Surrogate-model predictions

Compound & Method & Remark & Work of separation [J/m²] \\
\hline
film of TiRe(100) on rhombohedral GeTe(11-20) & estimated r2SCAN+rVV10 & this method failed a lab check: work of separation & 3.3 \\
film of SrSn(010) on hexagonal Co(10-10) & estimated r2SCAN+rVV10 & - & 1.67 \\
film of Y3Ge5(001) on BaSnO3(100) & estimated r2SCAN+rVV10 & this method failed a lab check: work of separation & 1.57 \\
film of t-HfO2(100) on InNbO4(010) & estimated r2SCAN+rVV10 & - & 1.75 \\
film of RbLaS2(0001) on KInTe2(100) & estimated r2SCAN+rVV10 & - & 0.21 \\
film of V(100) on BaSb2O6(11-20) & estimated r2SCAN+rVV10 & this method failed a lab check: work of separation & 3.94 \\
film of FePt(001) on Ni(100) & estimated r2SCAN+rVV10 & - & 4.39 \\
film of Nb5Ge3(110) on Ta5Si3(110) & estimated r2SCAN+rVV10 & - & 5.84 \\
film of PtIn2(110) on PdSb2(110) & estimated r2SCAN+rVV10 & - & 1.78 \\
film of CuAu(101) on Nb2B3(111) & estimated r2SCAN+rVV10 & - & 2.81 \\
Pm-3m PrCd(111) on R-3m Y2C(0001) & estimated r2SCAN+rVV10 & - & 1.71 \\
film of MgV2O6(10-1) on K2Te(110) & estimated r2SCAN+rVV10 & - & 0.46 \\
Fm-3m BaO(100) on P-3m1 SrMg2As2(0001) & estimated r2SCAN+rVV10 & - & 1.01 \\
film of TiSi2(111) (Fddd) on La2O2S(01-11) & estimated r2SCAN+rVV10 & this method failed a lab check: work of separation & 0.84 \\
P63/m Si3N4(10-10) on I4/mmm Na2HgO2(001) & estimated r2SCAN+rVV10 & - & 1.5 \\
film of Ir(111) on HgCdO2(11-1) & estimated r2SCAN+rVV10 & this method failed a lab check: work of separation & 1.64 \\
film of WP2(111) on Pt2Si3(0001) & estimated r2SCAN+rVV10 & - & 2.34 \\
P4/mmm CoPt(100) on Pna21 CdP2(110) & estimated r2SCAN+rVV10 & this method failed a lab check: work of separation & 2.31 \\
I-42d CaGeN2(001) on Fm-3m HgF2(100) & estimated r2SCAN+rVV10 & - & 2.94 \\
P63/mmc Zr(10-11) on C2/c Pd5B2(100) & estimated r2SCAN+rVV10 & - & 3.93 \\
film of NiSi2(110) on Ir(100) & estimated r2SCAN+rVV10 & - & 4.74 \\
film of Tm(0001) on In(001) & estimated r2SCAN+rVV10 & - & 2.41 \\
C(001) (diamond type)–Cd(0001) interface & estimated r2SCAN+rVV10 & this method failed its lab check & 1.28 \\
film of LaRh(111) on Cu2SnTe3(010) & estimated r2SCAN+rVV10 & - & 1.8 \\
Pnnm InS(010) on I-42d CuInTe2(110) & estimated r2SCAN+rVV10 & - & 0.68 \\
Im-3m Mo(110) on P63mc CdS(10-10) & estimated r2SCAN+rVV10 & this method failed a lab check: work of separation & 2.05 \\
film of Fe(100) on YTaO4(001) & estimated r2SCAN+rVV10 & this method failed a lab check: work of separation & 1.46 \\
film of Ni3Ge(111) on HoRh(111) & estimated r2SCAN+rVV10 & - & 3.48 \\
film of ZrRh3(100) on La2Sn2O7(100) & estimated r2SCAN+rVV10 & this method failed a lab check: work of separation & 2.22 \\
film of WP2(010) on LaRh(010) & estimated r2SCAN+rVV10 & - & 2.41 \\
film of Zr5Si3(10-10) on Hf3Ge2(100) & estimated r2SCAN+rVV10 & - & 3.32 \\
film of V8N(100) on GdAlO3(001) & estimated r2SCAN+rVV10 & this method failed a lab check: work of separation & 2.72 \\